ML estimates for real and hypothetical materials (not simulated directly)

compound	space group	method	plasma frequency [eV]
La3Ta4Zn6Si2	I4/mmm	ML-r2SCAN	2.88
Ca2Mg17	R-3m	ML-r2SCAN	4.19
Nb12In3NiBi4	Pmma	ML-r2SCAN+rVV10	2.32
SrMnFeAs2	I-4m2	ML-r2SCAN	0.67